MgZn28 in I-43m was studied in ML-DFT (r2SCAN), where its ρ_calc equals 7.29 g/cm³.

Within ML-r²SCAN+rVV10, Fr4H5K in Immm is found to have a ρ_calc of 5.01 g/cm³.